According to ML-HSE06 + spin-orbit coupling, Zn₀.₁₈₇₅Cd₀.₈₁₂₅Se/Al₀.₃₇₅Ga₀.₆₂₅P₀.₆₈₇₅Sb₀.₃₁₂₅, strained to Si₀.₉₀₆₂₅Ge₀.₀₉₃₇₅ (001) (remark: this method failed a lab check) has a conduction band offset ΔEc (positive if lower in Zn₀.₁₈₇₅Cd₀.₈₁₂₅Se) of 0.7 eV.
At the ML-HSE06 + spin-orbit coupling level, CdS₀.₈₇₅Se₀.₁₂₅/In₀.₈₇₅Ga₀.₁₂₅P, strained to GaAs₀.₆₂₅P₀.₃₇₅ (110) (remark: this method failed a lab check) shows a conduction band offset ΔEc (positive if lower in CdS₀.₈₇₅Se₀.₁₂₅) of 0.4 eV.
According to ML-HSE06 + spin-orbit coupling, Al₀.₃₇₅Ga₀.₆₂₅As/In₀.₄₃₇₅Ga₀.₅₆₂₅As₀.₉₃₇₅P₀.₀₆₂₅, strained to GaAs (001) (remark: this method failed a lab check) has a conduction band offset ΔEc (positive if lower in Al₀.₃₇₅Ga₀.₆₂₅As) of -0.6 eV.
According to ML-HSE06 + spin-orbit coupling, InAs0.0625P0.9375/In0.3125Al0.5625Ga0.125Sb on InP(110) (remark: this method failed a lab check) has a conduction band offset ΔEc (positive if lower in InAs₀.₀₆₂₅P₀.₉₃₇₅) of 0.5 eV.
At the ML-HSE06 + spin-orbit coupling level, In₀.₅Al₀.₁₂₅Ga₀.₃₇₅As/AlAs₀.₅Sb₀.₅, strained to GaSb (110) (remark: this method failed a lab check) shows a conduction band offset ΔEc (positive if lower in In₀.₅Al₀.₁₂₅Ga₀.₃₇₅As) of 1.1 eV.
At the ML-HSE06 + spin-orbit coupling level, AlP/In₀.₃₁₂₅Ga₀.₆₈₇₅P, strained to In₀.₅₆₂₅Ga₀.₄₃₇₅P (001) (remark: this method failed a lab check) shows a conduction band offset ΔEc (positive if lower in AlP) of 0.5 eV.
At the ML-HSE06 + spin-orbit coupling level, InAs/In₀.₅Ga₀.₅As, strained to In₀.₆₂₅Al₀.₃₇₅As (110) (remark: this method failed a lab check) shows a conduction band offset ΔEc (positive if lower in InAs) of 0.0 eV.
According to ML-HSE06 + spin-orbit coupling, Si₀.₅₉₃₇₅Ge₀.₃₇₅Sn₀.₀₃₁₂₅/Ge, strained to Si₀.₇₅Ge₀.₂₅ (001) (remark: this method failed a lab check) has a conduction band offset ΔEc (positive if lower in Si₀.₅₉₃₇₅Ge₀.₃₇₅Sn₀.₀₃₁₂₅) of 0.3 eV.
According to ML-HSE06 + spin-orbit coupling, Zn₀.₃₇₅Mg₀.₆₂₅S/ZnS₀.₆₈₇₅Se₀.₁₂₅Te₀.₁₈₇₅, strained to GaAs (001) (remark: this method failed a lab check) has a conduction band offset ΔEc (positive if lower in Zn₀.₃₇₅Mg₀.₆₂₅S) of -0.3 eV.
At the ML-HSE06 + spin-orbit coupling level, GaAs0.0625P0.9375/AlAs on GaAs(001) (remark: this method failed a lab check) shows a conduction band offset ΔEc (positive if lower in GaAs₀.₀₆₂₅P₀.₉₃₇₅) of 0.0 eV.
At the ML-HSE06 + spin-orbit coupling level, GaAs/In₀.₆₈₇₅Ga₀.₃₁₂₅P, strained to GaAs (110) (remark: this method failed a lab check) shows a conduction band offset ΔEc (positive if lower in GaAs) of 0.0 eV.
At the ML-HSE06 + spin-orbit coupling level, In₀.₃₇₅Ga₀.₆₂₅Sb/Ge, strained to InAs₀.₃₇₅P₀.₆₂₅ (001) (remark: this method failed a lab check) shows a conduction band offset ΔEc (positive if lower in In₀.₃₇₅Ga₀.₆₂₅Sb) of -0.6 eV.
At the ML-HSE06 + spin-orbit coupling level, In0.0625Ga0.9375As0.625P0.375/Hg0.125Zn0.875S0.6875Se0.3125 on GaAs0.0625P0.9375(001) (remark: this method failed a lab check) shows a conduction band offset ΔEc (positive if lower in In₀.₀₆₂₅Ga₀.₉₃₇₅As₀.₆₂₅P₀.₃₇₅) of -0.3 eV.
According to ML-HSE06 + spin-orbit coupling, In0.5Ga0.5P/Al0.1875Ga0.8125As on In0.25Ga0.75As(110) (remark: this method failed a lab check) has a conduction band offset ΔEc (positive if lower in In₀.₅Ga₀.₅P) of -0.1 eV.
At the ML-HSE06 + spin-orbit coupling level, InAs₀.₈₇₅P₀.₁₂₅/In₀.₆₂₅Ga₀.₃₇₅As₀.₄₃₇₅Sb₀.₅₆₂₅, strained to In₀.₅₅Ga₀.₄₅As (001) (remark: this method failed a lab check) shows a conduction band offset ΔEc (positive if lower in InAs₀.₈₇₅P₀.₁₂₅) of 0.4 eV.
At the ML-HSE06 + spin-orbit coupling level, ZnSe/Al₀.₈₁₂₅Ga₀.₁₈₇₅Sb, strained to GaAs (001) (remark: this method failed a lab check) shows a conduction band offset ΔEc (positive if lower in ZnSe) of 0.0 eV.
At the ML-HSE06 + spin-orbit coupling level, Zn₀.₃₇₅Cd₀.₆₂₅Se/InP₀.₇₅Sb₀.₂₅, strained to InAs (001) (remark: this method failed a lab check) shows a conduction band offset ΔEc (positive if lower in Zn₀.₃₇₅Cd₀.₆₂₅Se) of -0.1 eV.
According to ML-HSE06 + spin-orbit coupling, In₀.₄₃₇₅Ga₀.₅₆₂₅As/Zn₀.₈₁₂₅Mg₀.₁₈₇₅Se, strained to GaAs (001) (remark: this method failed a lab check) has a conduction band offset ΔEc (positive if lower in In₀.₄₃₇₅Ga₀.₅₆₂₅As) of 0.5 eV.
At the ML-HSE06 + spin-orbit coupling level, In₀.₁₂₅Ga₀.₈₇₅P/In₀.₃₁₂₅Al₀.₆₈₇₅P, strained to GaP (001) (remark: this method failed a lab check) shows a conduction band offset ΔEc (positive if lower in In₀.₁₂₅Ga₀.₈₇₅P) of -0.4 eV.
According to ML-HSE06 + spin-orbit coupling, In₀.₁₈₇₅Ga₀.₈₁₂₅As₀.₆₂₅Sb₀.₃₇₅/AlP, strained to Al₀.₇₅Ga₀.₂₅As (001) (remark: this method failed a lab check) has a conduction band offset ΔEc (positive if lower in In₀.₁₈₇₅Ga₀.₈₁₂₅As₀.₆₂₅Sb₀.₃₇₅) of -0.3 eV.
According to ML-HSE06 + spin-orbit coupling, Al₀.₅₆₂₅Ga₀.₄₃₇₅As₀.₉₃₇₅Sb₀.₀₆₂₅/AlAs, strained to GaSb (110) (remark: this method failed a lab check) has a conduction band offset ΔEc (positive if lower in Al₀.₅₆₂₅Ga₀.₄₃₇₅As₀.₉₃₇₅Sb₀.₀₆₂₅) of 0.3 eV.
At the ML-HSE06 + spin-orbit coupling level, Al0.3125Ga0.6875As/In0.1875Al0.8125P on GaAs(001) (remark: this method failed a lab check) shows a conduction band offset ΔEc (positive if lower in Al₀.₃₁₂₅Ga₀.₆₈₇₅As) of -0.4 eV.
At the ML-HSE06 + spin-orbit coupling level, In₀.₅Al₀.₅As/InAs₀.₈₁₂₅Sb₀.₁₈₇₅, strained to InP (001) (remark: this method failed a lab check) shows a conduction band offset ΔEc (positive if lower in In₀.₅Al₀.₅As) of -0.7 eV.
At the ML-HSE06 + spin-orbit coupling level, In₀.₀₆₂₅Al₀.₆₈₇₅Ga₀.₂₅N/Al₀.₉₃₇₅Ga₀.₀₆₂₅N, strained to AlN (0001) (remark: this method failed a lab check) shows a conduction band offset ΔEc (positive if lower in In₀.₀₆₂₅Al₀.₆₈₇₅Ga₀.₂₅N) of 0.7 eV.
At the ML-HSE06 + spin-orbit coupling level, Al₀.₀₆₂₅Ga₀.₉₃₇₅As₀.₉₃₇₅Sb₀.₀₆₂₅/GaAs₀.₅P₀.₅, strained to GaAs (110) (remark: this method failed a lab check) shows a conduction band offset ΔEc (positive if lower in Al₀.₀₆₂₅Ga₀.₉₃₇₅As₀.₉₃₇₅Sb₀.₀₆₂₅) of 0.2 eV.
At the ML-HSE06 + spin-orbit coupling level, In₀.₁₂₅Ga₀.₈₇₅As/Si₀.₁₈₇₅Ge₀.₈₁₂₅, strained to Ge (001) (remark: this method failed a lab check) shows a conduction band offset ΔEc (positive if lower in In₀.₁₂₅Ga₀.₈₇₅As) of 0.2 eV.
At the ML-HSE06 + spin-orbit coupling level, AlAs₀.₇₅Sb₀.₂₅/In₀.₈₁₂₅Ga₀.₁₈₇₅As₀.₆₈₇₅P₀.₃₁₂₅, strained to InAs₀.₂₅P₀.₇₅ (001) (remark: this method failed a lab check) shows a conduction band offset ΔEc (positive if lower in AlAs₀.₇₅Sb₀.₂₅) of -0.7 eV.
At the ML-HSE06 + spin-orbit coupling level, AlSb/In0.8125Ga0.1875P on In0.0625Ga0.9375P(001) (remark: this method failed a lab check) shows a conduction band offset ΔEc (positive if lower in AlSb) of 0.3 eV.
According to ML-HSE06 + spin-orbit coupling, AlP/Al0.3125Ga0.6875P on AlAs0.25P0.75(001) (remark: this method failed a lab check) has a conduction band offset ΔEc (positive if lower in AlP) of 0.3 eV.
At the ML-HSE06 + spin-orbit coupling level, In₀.₆₈₇₅Al₀.₁₈₇₅Ga₀.₁₂₅As/In₀.₂₅Ga₀.₇₅As₀.₆₈₇₅P₀.₃₁₂₅, strained to GaAs (001) (remark: this method failed a lab check) shows a conduction band offset ΔEc (positive if lower in In₀.₆₈₇₅Al₀.₁₈₇₅Ga₀.₁₂₅As) of 0.2 eV.
At the ML-HSE06 + spin-orbit coupling level, In0.375Al0.625As/In0.0625Al0.9375As on InP(001) (remark: this method failed a lab check) shows a conduction band offset ΔEc (positive if lower in In₀.₃₇₅Al₀.₆₂₅As) of 0.0 eV.
At the ML-HSE06 + spin-orbit coupling level, In₀.₀₆₂₅Ga₀.₉₃₇₅As₀.₈₁₂₅P₀.₁₈₇₅/Ge, strained to Si (001) (remark: this method failed a lab check) shows a conduction band offset ΔEc (positive if lower in In₀.₀₆₂₅Ga₀.₉₃₇₅As₀.₈₁₂₅P₀.₁₈₇₅) of 0.0 eV.